Output of a DFT surrogate for possibly hypothetical materials.

[ML-r²SCAN] amorphous Si65B35 oxynitride with 25% N (remark: a learned potential made the glass): static dielectric constant ε0 = 4.39
[ML-r²SCAN] TiHgZn2 (P4/mmm), (101) surface: electron work function = 4.13 eV
[ML-r²SCAN] SrNiPuS3 (#63), (010) slab: electron work function = 2.27 eV
[ML-r²SCAN] Mn3MoB4 (Amm2): bulk modulus B = 236 GPa